Estimates for ideal, clean interfaces

{"formula": "P63/mcm Zr5Si3(0001) on Cmcm NiB(111)", "xc": "ML-estimated r²SCAN+rVV10", "work of interfacial separation [J m⁻²]": 3.4}
{"formula": "I4/mcm Ta2B(211)/P6_3/mmc NiSb(10-11) stack", "xc": "ML-estimated r²SCAN+rVV10", "work of interfacial separation [J m⁻²]": 3.6}
{"formula": "Fd-3m LaMg2(111)/Fm-3m Pd(111) stack", "xc": "ML-estimated r²SCAN+rVV10", "work of interfacial separation [J m⁻²]": 4.1}
{"formula": "I4/mmm Gd2BiO2(101)/C2/c NdNbO4(010) stack", "xc": "ML-estimated r²SCAN+rVV10", "remark": "this method failed a lab check: work of separation", "work of interfacial separation [J m⁻²]": 1.3}
{"formula": "Cmc2_1 BaMgF4(010)/R3m BaTiO3(11-20) stack", "xc": "ML-estimated r²SCAN+rVV10", "work of interfacial separation [J m⁻²]": 1}
{"formula": "R-3m KLaTe2(01-12)/F-43m InP(111)A stack", "xc": "ML-estimated r²SCAN+rVV10", "work of interfacial separation [J m⁻²]": 0.8}
{"formula": "P6_3/mmc ZrNi3(10-10)/Pmmn Cu3Al(001) stack", "xc": "ML-estimated r²SCAN+rVV10", "work of interfacial separation [J m⁻²]": 4.3}
{"formula": "Pm-3m RuAl(100)/Fm-3m Au(111) stack", "xc": "ML-estimated r²SCAN+rVV10", "work of interfacial separation [J m⁻²]": 3.4}
{"formula": "Pm-3m YbIn(111)/R-3m CaCN2(01-12) stack", "xc": "ML-estimated r²SCAN+rVV10", "remark": "this method failed a lab check: work of separation", "work of interfacial separation [J m⁻²]": 0.7}
{"formula": "CuPd(110) on Si2N2O(010)", "xc": "ML-estimated r²SCAN+rVV10", "remark": "this method failed its lab check", "work of separation (WoS) [J m⁻²]": 2}
{"formula": "Pm-3m YPt3(110)/P4_2/mnm RuO2(100) stack", "xc": "ML-estimated r²SCAN+rVV10", "work of interfacial separation [J m⁻²]": 2.5}
{"formula": "P63/mmc PdTe(10-10) on Fm-3m Mg2Sn(111)", "xc": "ML-estimated r²SCAN+rVV10", "remark": "this method failed a lab check: work of separation", "work of interfacial separation [J m⁻²]": 0.8}
{"formula": "Pnma Pt2Ge3(100)/P6_3/mmc Hf(10-10) stack", "xc": "ML-estimated r²SCAN+rVV10", "work of interfacial separation [J m⁻²]": 4.1}
{"formula": "P63/mmc Os(0001) on R-3m SrNiF6(11-20)", "xc": "ML-estimated r²SCAN+rVV10", "remark": "this method failed a lab check: work of separation", "work of interfacial separation [J m⁻²]": 2.1}
{"formula": "F-43m AlP(100)/I-4 ZnAl2Se4(001) stack", "xc": "ML-estimated r²SCAN+rVV10", "work of interfacial separation [J m⁻²]": 2}
{"formula": "Pnnm CuSe2(001)/P6/mmm TaB2(10-12) stack", "xc": "ML-estimated r²SCAN+rVV10", "work of interfacial separation [J m⁻²]": 3.2}